Estimates for ideal, clean interfaces

interface between Ir (001) and CaO (110) (rock salt structure)
functional: estimated r2SCAN+rVV10
remark: this method failed a lab check: a work of adhesion's change between two substrates
work of separation: 2 J/m²